Neither calculated nor measured, every value below is a machine-learned model's estimate of what the named method would find. Some random noise has been added.

ML-predicted HSE06 hybrid DFT binding energy (positive if they attract) (between neutral defects) for C on O's site next to Sn on Ti's site in tetragonal SrTiO3 (I4/mcm): 0.0 eV.
Result for interstitial sodium at the boundary between germanium(001) and a film of NiGa (remark: an idealized interface), ML-predicted r2SCAN meta-GGA level, segregation energy (energy change on moving the dopant from inside the semiconductor to its most stable interface site): -1.27 eV.
For reference, the ML-predicted HSE06 hybrid DFT association energy for neutral pair from neutral constituents (isolated defects minus complex) for a complex of a N substitutional and a Pd substitutional in Si is 2.08 eV.
Our ML-predicted r²SCAN+rVV10 estimate of the relaxed separation energy per unit area for the niobium(110)/CrB-structured niobium monoboride (111) junction incorporating 1.2e15 chromium atoms per square centimetre (remark: this method has passed no lab check, and failed one on pairs that react) is about 4.51 J/m².
The incremental interstitial binding energy for the Ga4V cluster in diamond-cubic Ge with ruthenium at an interstitial site attached (remark: all defects neutral), according to ML-predicted HSE06 hybrid DFT, is 2.62 eV.
With ML-predicted r2SCAN meta-GGA, the work of separation (relaxed separated slabs minus the joined interface, per unit area, with the impurity on its preferred side) for the beryllium(0001)/rutile-structured magnesium fluoride (101) interface after the addition of 11.8 carbon atoms per square nanometre (remark: not checked against measurements) is about 0.9 J/m².
For the interface segregation energy (lowest-energy interface site minus semiconductor bulk site) for copper at an interstitial site at the interface that silicon(110) forms with ScAg (remark: an idealized interface), the ML-predicted r2SCAN meta-GGA value is -1.7 eV.
For rhodium(001) on orthorhombic perovskite-structured calcium titanate (100) with 3.7e14 carbon atoms per square centimetre where the two meet (remark: this method failed a lab check: a work of adhesion's change between two substrates), the relaxed interfacial work of separation at the ML-predicted r²SCAN+rVV10 level of theory is about 1.04 J/m².
According to ML-predicted HSE06 hybrid DFT, the binding energy (positive if they attract) (between neutral defects) for the Fe-As pair (Fe_i–As_Si) in zinc-blende SiGe (ordered alloy) equals about 0.01 eV.
